ML-r²SCAN predicts that Nd3Lu2Nb5O20 in P2/c (remark: without LO-TO splitting) has a highest-frequency Γ mode without LO–TO splitting of 846 cm-1.
ML-HSE06+SOC predicts that the junction between In0.0625Al0.75Ga0.1875N and AlN, coherently strained to (0001)-oriented GaN (remark: this method failed a lab check) has a CBO (AlN relative to In0.0625Al0.75Ga0.1875N) of 0.72 eV.
ML-r²SCAN gives PrAuInZn2 in I-4m2 a ΔEf of -0.52 eV per atom.
ML-r2SCAN on a learned potential's paths gives migration of the S vacancy in orthorhombic Ta8CoS8 in Pnma, orthorhombic (path: the easiest) an activation barrier for hopping of 2.55 eV.
ML-r2SCAN+rVV10 gives amorphous Zn44Mg23Al20Sn13 oxide (remark: a learned potential made the glass) a formation energy per atom of -2.24 eV per atom.
ML-r2SCAN+rVV10 predicts that amorphous Hf-Ba-O (cation ratio Hf:Ba = 51:49) (remark: a learned potential made the glass) has a formation energy per atom of -3.49 eV per atom.
ML-r²SCAN predicts that As5Zr8 in R3 (remark: without LO-TO splitting) has a highest-frequency Γ mode without LO–TO splitting of 267 cm-1.
ML-RPBE gives the (0001) facet of trigonal Ga9Ge2SiBiAs5 in P3m1, trigonal a RPBE adsorption energy of H of -0.06 eV.
ML-r2SCAN, quasi-harmonic to first order gives orthorhombic Mo4SiB2 in Cmmm, orthorhombic a direction-averaged linear expansion coefficient αL(300 K) computed with the r2SCAN functional of 6.2 ppm/K.
ML-RPBE gives the (111) facet of tetragonal ScB in I4_1/amd, tetragonal a *OH adsorption energy ΔE from RPBE of -2.28 eV.
ML-r²SCAN predicts that Rh and Sr on each other's sites in SrRh2P2 in I4/mmm (charge: 0) has a formation energy of a close antisite pair of 4.63 eV.
ML-r²SCAN predicts that amorphous cobalt-tantalum-zirconium (72 at.% Co, 14 at.% Ta and 14 at.% Zr) (remark: a learned potential made the glass) has a formation energy per atom of -0.01 eV per atom.
ML-HSE06+SOC predicts that the junction between InGaSb (50% In) and In0.5625Ga0.4375As0.375Sb0.625, coherently strained to (001)-oriented In0.875Ga0.125As (remark: this method failed a lab check) has a CBO (In0.5625Ga0.4375As0.375Sb0.625 relative to In0.5Ga0.5Sb) of -0.39 eV.
ML-r2SCAN+rVV10 predicts that GaHS in Cm has an electron band mass of 0.48 m_e.
ML-r²SCAN predicts that the (001) facet of orthorhombic TiInPbS4 in Pnma, orthorhombic has a surface energy γ of 0.34 J/m^2.
ML-r²SCAN gives triclinic Ag3BiI6O18 in P-1, triclinic an electron band mass of 1.86 m_e.
ML-r²SCAN predicts that tetragonal Ir5FeAs in I4/mcm, tetragonal has an intraband plasma frequency of 3.16 eV.
ML-r2SCAN+rVV10 predicts that the (011) facet of orthorhombic TaI2Br2 in Immm, orthorhombic has a surface energy γ of 0.15 J/m^2.
ML-r2SCAN+rVV10 predicts that the (001) facet of orthorhombic Ga2Ba2O5 in Pbca, orthorhombic has a surface energy γ of 1.01 J/m^2.
ML-HSE06+SOC gives In0.625Al0.375As/Al0.3125Ga0.6875As on GaP(001) (remark: this method failed a lab check) a CBO (Al0.3125Ga0.6875As relative to In0.625Al0.375As) of 0.43 eV.
ML-r²SCAN gives cubic VTiTa6Si in I-43d, cubic an estimated energy gap of 0.00 eV.
ML-r²SCAN predicts that the (110) surface of Ir3Te in Pm-3n has an E_vac − EF of 4.49 eV.
ML-r²SCAN gives the (131) facet of orthorhombic MoMg5 in Amm2, orthorhombic an E_vac − EF of 3.74 eV.
ML-HSE06 gives monoclinic Zn2H30C36Br5N7 in C2/m, monoclinic an estimated energy gap of 2.70 eV.